Sn(100)/N-terminated Ta2N(11−21) (ε-Fe2N type) stack / ML-r2SCAN+rVV10 (remark: this method failed a lab check) / interface separation energy: 1.21 J/m2
Y8InSi2Te4As (Amm2) / ML-r2SCAN+rVV10 / plasma energy: 2.35 eV
Ba2CoTeO6 (P-1) / ML-r2SCAN+U and HSE06 / optical permittivity ε_opt: 3.98
CaOs6Si4 (P-6m2) / ML-DFT (r2SCAN) / room-temperature resistivity: 60 μΩ-cm
Al(H2TaO4)3 (R-3c) / ML-r2SCAN+U / formation energy: -2.29 eV per atom
Mg26InSbSe26(110) slab (F-43m) / ML-DFT (r2SCAN) / E_vac − E_VBM: 5.29 eV
Li6PbO5 (P6_3mc) / ML-DFT (r2SCAN) / static dielectric constant ε0: 9.9
Ni3AuGe6 (R-3m), (10-17) surface / ML-DFT (r2SCAN) / work function: 4.61 eV
Mg3SiO5 (P63mc) / ML-DFT (r2SCAN) / κL (avg., isotopically pure, 300 K, r2SCAN-BTE): 5.5 W/m-K
Hf10ZrTi5Si16 (R-3m) / ML-DFT (r2SCAN) / predicted band gap: 0.00 eV
CdRh2O4 (Fd-3m) / ML-r2SCAN+U / average electron effective mass: 0.53 m₀
Sr2Pt7Al12 (P-6) / ML-DFT (r2SCAN) / shear elastic modulus: 47.1 GPa
Na(110)/YOF(0001) contact / ML-r2SCAN+rVV10 with HSE06 band edges (remark: this method failed a lab check) / Schottky barrier height for electrons: 1.15 eV
CaZnS2 (P-4m2) / ML-r2SCAN+rVV10 (remark: without LO-TO splitting) / top zone-centre optical mode: 329 cm^-1
CaMgAlNO2 (P1), carriers: holes / ML-HSE06 with spin-orbit coupling where it matters, averaged at 300 K, over all directions / direction-averaged hole mass from HSE06: 2.01 m₀
Cs2Rb4Ba3O6 (P-42m) / ML-r2SCAN and r2SCAN+rVV10 / static dielectric constant ε0: 12.5
Pm-3m YPt3(100) on Fm-3m LiF(100) / ML-r2SCAN+rVV10 with HSE06 band edges (remark: this method failed a lab check) / Schottky barrier height for electrons: 5.22 eV
Bi2Se3 (R-3m), N substituting for Se, in the growth limit that most favours this defect / ML-r2SCAN+rVV10 with HSE06 band edges (remark: further charges may be stable) / formation energy (EF = Eg/2): 3.12 eV
AlSb/In0.75Ga0.25As0.75Sb0.25 on InAs(001) / ML-HSE06 + SOC (remark: this method failed a lab check) / conduction band discontinuity ΔEc (positive if higher in In0.75Ga0.25As0.75Sb0.25): -1.26 eV
HfPtO2(21-31) slab (P-6) / ML-DFT (r2SCAN) / surface energy γ: 1.17 J/m2
Na3Ba2Be2Y3S10(110) slab (I-42d) / ML-DFT (r2SCAN) / surface energy γ: 0.61 J/m2
K9H17Ir2Au2 (P6_3/mcm) / ML-DFT (r2SCAN) / effective mass of holes: 11.1 m₀
crystalline Cd in contact with HfO2 / ML-DFT (r2SCAN) (remark: a learned potential made the glass) / ideal work of separation with unrelaxed surfaces: 0.39 J/m2
K2Na2HgAs2 (R-3m), K on the Hg site, in the growth limit that most favours this defect / ML-r2SCAN+rVV10 with HSE06 band edges (remark: further charges may be stable) / formation energy (EF = Eg/2): 1.03 eV
TeO3(0001) on top of Si2CN4(100) / ML-r2SCAN+rVV10 (remark: this method failed a lab check) / work of separation per unit area: 2.55 J/m2
Sr3Er2Ru12O36 (Pm) / ML-DFT (r2SCAN) / formation energy: -1.61 eV per atom
Ca2NiRhFe2 (Pmc2_1) / ML-DFT (r2SCAN) / predicted band gap: 0.00 eV
fcc Rh, Mn at infinite dilution / ML-DFT (r2SCAN) / impurity solution energy relative to its pure element: -0.84 eV
WSi2(001)/NdRhO3(100) contact / ML-r2SCAN+rVV10 with HSE06 band edges (remark: this method failed a lab check; 4f levels left out) / Schottky barrier height for electrons: 0.82 eV
FeSTe2 (P3m1) / ML-r2SCAN+rVV10 / predicted band gap: 0.00 eV
GdSn2(101) slab (I4/mmm) / ML-DFT (r2SCAN) / work function: 4.26 eV
RbTaOBr4 (C2) / ML-DFT (r2SCAN) / r2SCAN high-frequency relative permittivity: 3.79